Machine-learning estimates, not calculations

Task: estimate the ML-predicted r2SCAN+rVV10 result for LiF(100) covered by ZnFe2O4(100).
Answer: work of separation per unit area 0.39 J m-2

Q: What does ML-predicted r2SCAN+rVV10 give for P63/mmc Re(0001) on R-3m Bi(01-12)?
A: The work of separation per unit area is 2.45 J m-2.

Task: estimate the ML-predicted r2SCAN+rVV10 result for Ta2Se(001) covered by Co2FeAl(110).
Answer: work of separation per unit area 1.07 J m-2

Q: What does ML-predicted r2SCAN+rVV10 give for Gd2BiO2(001) covered by Pt(111)?
A: The work of separation per unit area is 3.92 J m-2.